Estimated by a model fitted to DFT

beta-Si3N4, C_Si substitution paired with Zr at a Si site | ML-predicted HSE06 (remark: shallow levels aren't counted) | -1/-2 thermodynamic level (from VBM) 3.86 eV